Surrogate-model predictions

titanium disilicide (010) [Fddd] deposited on manganese antimonide (10-10) by ML-estimated r2SCAN+rVV10 → work of separation (WoS) 1.88 J/m2
TbMg(100) deposited on tin(101) by ML-estimated r2SCAN+rVV10 → work of separation (WoS) 2.45 J/m2
beryllium(0001)–Fe2P-structured palladium silicide (0001) interface by ML-estimated r2SCAN+rVV10 (remark: this method has passed no lab check, and failed one on pairs that react) → interfacial cleavage energy 2.91 J/m2
ruthenium(10-11) deposited on scandium digermanide (001) by ML-estimated r2SCAN+rVV10 → work of separation (WoS) 4.11 J/m2
ditantalum nitride (11-2-1) deposited on CaTi2O4(001) by ML-estimated r2SCAN+rVV10 → work of separation (WoS) 2.43 J/m2
indium monotelluride (110) deposited on MgRh2O4(110) by ML-estimated r2SCAN+rVV10 (remark: this method failed a lab check: work of separation) → work of separation (WoS) 2.35 J/m2
Pd2B(010) deposited on Nb6C5(11-1) by ML-estimated r2SCAN+rVV10 → work of separation (WoS) 2.89 J/m2
Fd-3m YNi2(110) on R-3m B(11-20) by ML-estimated r2SCAN+rVV10 (remark: this method failed a lab check: work of separation) → work of separation (WoS) 4.73 J/m2
P-3m1 Sc2C(0001) on Pnma PrScO3(001) by ML-estimated r2SCAN+rVV10 (remark: this method failed a lab check: work of separation) → work of separation (WoS) 2.13 J/m2
diplatinum silicide (100) deposited on Ti3InN(111) by ML-estimated r2SCAN+rVV10 → work of separation (WoS) 3.7 J/m2
P63/mmc Ti3AlC2(0001) on I-42d CuInS2(101) by ML-estimated r2SCAN+rVV10 (remark: this method failed a lab check: work of separation) → work of separation (WoS) 3.56 J/m2
lithium(110) deposited on Ta2Ni(101) by ML-estimated r2SCAN+rVV10 → work of separation (WoS) 2.22 J/m2